triclinic In14Cu7As3Pd12 [P1], V(Pd)^0 center, Pd-rich | ML-DFT-r2SCAN | E_form 0.69 eV
monoclinic W2La2C3 [C2/m], V(C)^0 center, C-rich | ML-DFT-r2SCAN | E_form 1.76 eV
monoclinic ordered Ta0.25Nb0.75S4 [Cm], V(Nb)^0 center, Nb-rich | ML-r²SCAN+rVV10 | E_form 5.30 eV
tetragonal La5Sr4C18 [P4/mmm], V(La)^0 center, La-rich | ML-DFT-r2SCAN | E_form 2.81 eV
BaThWN4 [R3], neutral N vacancy, N-rich | ML-DFT-r2SCAN | E_form 3.15 eV
orthorhombic Ag2CsS3 [Cmcm], V(Ag)^0 center, Ag-rich | ML-DFT-r2SCAN | E_form 0.88 eV
tetragonal SnSr5Ge2 [I4/mcm], V(Ge)^0 center, Ge-rich | ML-DFT-r2SCAN | E_form 2.22 eV
monoclinic SnTiSe2O8 [C2/c], V(Sn)^0 center, Sn-rich | ML-DFT-r2SCAN | E_form 8.76 eV
tetragonal Pb4Se3O [P4/mmm], V(Pb)^0 center, Pb-rich | ML-r²SCAN+rVV10 | E_form 1.70 eV
orthorhombic CdAg2GeO4 [Imm2], V(Cd)^0 center, Cd-rich | ML-DFT-r2SCAN | E_form 4.08 eV
AgZnGaTe3 [Cm], neutral Ag vacancy, Ag-rich | ML-r²SCAN+rVV10 | E_form 0.17 eV
ScNiP [Pnma], neutral Sc vacancy, Sc-rich | ML-DFT-r2SCAN | E_form 3.49 eV
rhombohedral AlCdAsSe [R3m], V(Se)^0 center, Se-rich | ML-DFT (LDA) | E_form 2.71 eV
tetragonal AgRaSeF [P4/nmm], V(Se)^0 center, Se-rich | ML-DFT-r2SCAN | E_form 2.61 eV
DyZn3Cr8Ge5 [I4/mmm], neutral Dy vacancy, Dy-rich | ML-DFT-r2SCAN | E_form 3.50 eV
Li2HfN2 [Pmma], neutral N vacancy, N-rich | ML-DFT-r2SCAN | E_form 4.26 eV